According to ML-r²SCAN, NiZrO3 [No. 148] (T = 300 K) has a median heat-carrier lifetime of 13 ps. According to ML-r²SCAN+rVV10, AgAlCr4Se8 [No. 216] (T = 300 K) has a median heat-carrier lifetime of 46 ps. At the ML-r²SCAN+rVV10 level, ordered Cd2Ge3Te1.5S5.5 [No. 2] (T = 300 K) shows a median heat-carrier lifetime of 19 ps. At the ML-r²SCAN level, CaTeP [P-1] (at 300 K) shows a median heat-carrier lifetime of 10 ps. According to ML-r²SCAN+U, KNi2O4 [No. 11] (T = 300 K) has a median heat-carrier lifetime of 6 ps. According to ML-r²SCAN, AuRhBr6 [No. 148] (T = 300 K) has a median heat-carrier lifetime of 14 ps. At the ML-r²SCAN+rVV10 level, Li7BiS2 [No. 62] (T = 300 K) shows a median heat-carrier lifetime of 7 ps. At the ML-r²SCAN+U level, KV(SO4)2 [No. 147] (T = 300 K) shows a median heat-carrier lifetime of 1.7 ps. At the ML-r²SCAN level, LuScTiB2O8 [P-3] (at 300 K) shows a median heat-carrier lifetime of 11 ps. According to ML-r²SCAN, Ag3Si2Ge3P6 [No. 217] (T = 300 K) has a median heat-carrier lifetime of 3.5 ps. According to ML-r²SCAN+rVV10, MoSe2Br2 [No. 12] (T = 300 K) has a median heat-carrier lifetime of 14 ps. At the ML-r²SCAN+U level, MgSb2O6 [No. 136] (T = 300 K) shows a median heat-carrier lifetime of 22 ps. According to ML-r²SCAN, Al5P3S3 [No. 25] (T = 300 K) has a median heat-carrier lifetime of 36 ps. At the ML-r²SCAN+rVV10 level, Cs2S [No. 225] (T = 300 K) shows a median heat-carrier lifetime of 10 ps. According to ML-r²SCAN, C18H14BrN [P1] (at 300 K) has a median heat-carrier lifetime of 6 ps. At the ML-r²SCAN+U level, CuBCrO4 [No. 91] (T = 300 K) shows a median heat-carrier lifetime of 9 ps. At the ML-r²SCAN level, HgMg5S6 [No. 12] (T = 300 K) shows a median heat-carrier lifetime of 3.5 ps. At the ML-r²SCAN+U level, BaMgFeCl7 [No. 13] (T = 300 K) shows a median heat-carrier lifetime of 6 ps. At the ML-r²SCAN+U level, BaSb4O9 [P2/c] (at 300 K) shows a median heat-carrier lifetime of 12 ps. At the ML-r²SCAN+rVV10 level, LaAlS3 [R-3] (at 300 K) shows a median heat-carrier lifetime of 6 ps. At the ML-r²SCAN level, SrCa2CdP12 [No. 8] (T = 300 K) shows a median heat-carrier lifetime of 8 ps. At the ML-r²SCAN+U level, CdP2O6 [No. 15] (T = 300 K) shows a median heat-carrier lifetime of 2.2 ps. At the ML-r²SCAN+U level, CuAuCrO5 [No. 33] (T = 300 K) shows a median heat-carrier lifetime of 10 ps. At the ML-r²SCAN level, NaLi2As [No. 59] (T = 300 K) shows a median heat-carrier lifetime of 4 ps. According to ML-r²SCAN+rVV10, ordered Mg0.6Cd0.4S [No. 119] (T = 300 K) has a median heat-carrier lifetime of 29 ps. According to ML-r²SCAN+U, LiCoO(AsO4) [No. 2] (T = 300 K) has a median heat-carrier lifetime of 6 ps. According to ML-r²SCAN+rVV10, Na5GdGe2Se7 [No. 166] (T = 300 K) has a median heat-carrier lifetime of 5 ps. According to ML-r²SCAN+rVV10, CdIn4P4Se [R3m] (at 300 K) has a median heat-carrier lifetime of 55 ps. According to ML-r²SCAN+rVV10, SiAlTe2 [No. 160] (T = 300 K) has a median heat-carrier lifetime of 35 ps. At the ML-r²SCAN+rVV10 level, Mg2In2Te5 [P-3m1] (at 300 K) shows a median heat-carrier lifetime of 12 ps. According to ML-r²SCAN+rVV10, K3ScP2 [No. 72] (T = 300 K) has a median heat-carrier lifetime of 5 ps. According to ML-r²SCAN+rVV10, Be3AsP [No. 14] (T = 300 K) has a median heat-carrier lifetime of 16 ps.